## Co in P6₃/mmc, dilute solid solution of copper
ML-r2SCAN results
heat of solution ΔH_sol from the pure element: 0.4 eV

## Ti in P63/mmc, dilute Au solute
ML-r2SCAN results
heat of solution ΔH_sol from the pure element: -0.9 eV

## Zn in P6₃/mmc, dilute solid solution of rhodium
ML-r2SCAN results
heat of solution ΔH_sol from the pure element: -1.0 eV

## Au in Fm3̄m, dilute solid solution of bismuth
ML-r2SCAN results
heat of solution ΔH_sol from the pure element: 0.7 eV

## face-centered tetragonal In, dilute solid solution of rhodium
ML-r2SCAN results
heat of solution ΔH_sol from the pure element: -0.1 eV

## Hf in P63/mmc, dilute Sn solute
ML-r2SCAN results
heat of solution ΔH_sol from the pure element: -0.8 eV

## Bi in R3̄m, dilute solid solution of nickel
ML-r2SCAN+rVV10 results
heat of solution ΔH_sol from the pure element: 1.8 eV

## V in Im-3m, dilute Sb solute
ML-r2SCAN results
heat of solution ΔH_sol from the pure element: -0.9 eV

## Ir in Fm3̄m, dilute solid solution of nickel
ML-r2SCAN results
heat of solution ΔH_sol from the pure element: 0.2 eV

## A15 W, dilute solid solution of manganese
ML-r2SCAN results
heat of solution ΔH_sol from the pure element: 0.5 eV